Machine-learning estimates, not calculations

Pm-3m YB6(110) deposited on Pna21 BiInO3(100) was studied in surrogate r²SCAN+rVV10 (remark: this method failed a lab check: work of separation), where its work of separation per unit area equals 2.41 J/m2.
Within surrogate r²SCAN+rVV10, P63/mmc Nb2AlC(0001) deposited on R-3m Bi2Se3(0001) (remark: this method failed a lab check: work of separation) is found to have a work of separation per unit area of 3.02 J/m2.